Rough figures, taken from calculations and perturbed at random.

Q: What is the approximate HSE06 hybrid DFT association energy (F_C′ + N_C^• + e⁻ -> (F_C–N_C)′, positive = bound) for the fluorine-nitrogen pair (F_C–N_C) in 4H-SiC? A: 1.50 eV.
Question: For C2/m Lu2Si2O7(010) deposited on Pnma ThS2(001), what is the valence-band edge of Lu2Si2O7 above that of ThS2 in approximate r²SCAN+rVV10 with HSE06 band edges? Answer: about -2.98 eV.
For a SrZrO3/LaSc0.75In0.25O3 heterostructure (substrate: SrZrO3(001)) (remark: this method failed a lab check: barrier for electrons), we find the approximate dielectric-dependent hybrid + SOC conduction-band edge of LaSc0.75In0.25O3 above that of SrZrO3 to be 0.99 eV.
The approximate r2SCAN meta-GGA number for the energy difference ΔE for Si-site substitution in bulk-like Si, measured from the main interface site of substitutional Te on Ge or Si sites at the Si/Si0.75Ge0.25(001) heterointerface (1.66 × 10¹⁴ atoms per square centimeter) (remark: the alloy is an ordered stand-in) is 0.02 eV.
Within the approximate r²SCAN+rVV10 with HSE06 band edges approximation, the conduction-band edge of WTeSe above that of PbFI for the 2D heterostructure WTeSe/PbFI takes the value about 0.5 eV.
For a-Mo0.33Si0.67/Si (contact sample 2, dopant: Sn_Si, plane 3, site 1, NN: 4 Si), the energy of segregation from the bulk at the approximate HSE06 + SOC level of theory is about 0.28 eV.
Modelling the oxygen-vacancy pair (O_As–V_As) in GaAs (remark: the host may rearrange around O_As–v_As(0); O_As–v_As can rearrange into a lower defect) with approximate r2SCAN meta-GGA, one finds that the metastable (+/0) donor level above the valence band is 0.1 eV.
In approximate r2SCAN meta-GGA, the segregation energy at the most favourable site associated with H in Ti at 750 K is about -0.35 eV.
For reference, the approximate r²SCAN (VASP, relaxed) energy of segregation from the bulk for sample 23 of silicon contacted by amorphous Ti0.50Si0.50 with the Si atom at site 3 of plane 2 (adjacent to 2 Ti and 3 Si) replaced by Sn is about -0.3 eV.
Checked the approximate r2SCAN meta-GGA Q (diffusion) for Co migration by the vacancy mechanism in Ag (Fm-3m, fcc, on Ag's site, paired with a vacancy of Ag) and got about 1.9 eV.
The value we adopt for the approximate r²SCAN+rVV10 unrelaxed work of adhesion of monolayer MoSi2N4 on CuZn(110) is 0.19 J/m^2.
The approximate PBE0 association energy (Ga_Hf^× + V_O^•• -> (Ga_Hf–V_O)^••, positive = bound) for the gallium-vacancy pair (Ga_Hf–V_O) in ZrHfO4 (Pc, monoclinic, long-range-ordered alloy) is about 1.06 eV.
Modelling vacancy-assisted diffusion of substitutional silicon on aluminum sites in Al with approximate r2SCAN meta-GGA, one finds that the maximum saddle-point energy of jumps in which the solute moves is about 0.68 eV.
Approximate HSE06 hybrid DFT predicts the (7+/5+) transition level above the valence band for S on O's site next to interstitial H in monoclinic HfO2 (P21/c) (remark: S_O–H_i(+7) is lower with its parts further apart; S_O–H_i(+7) may not be converged; S_O–H_i(+5) may not be converged; a level of S_O–H_i may be missing) to be 1.0 eV.
The short answer is that the approximate HSE06 hybrid DFT metastable (2-/3-) triple acceptor level above the valence band for Na on Zn's site next to a vacancy of Zn in zinc-blende ZnS (F-43m) (remark: Na_Zn–v_Zn can rearrange into a lower defect) is 2.2 eV.
Here the energy to transfer the dopant from the In0.5Al0.5As interior to the interface for Fe in place of Al or In at the interface of In0.5Al0.5As on InP(001) (1.43×10¹⁴ per cm²) is given by approximate HSE06 hybrid DFT as -0.05 eV.
Turning to C on O's site next to Hf on Al's site in alpha-Al2O3 (R-3c), the approximate HSE06 hybrid DFT metastable (-/2-) double acceptor level below the conduction band amounts to about 0.20 eV.
Entry for the 2D heterostructure SnSe/MoSeS: approximate r²SCAN+rVV10 with HSE06 band edges conduction-band edge of SnSe above that of MoSeS = 1.2 eV.
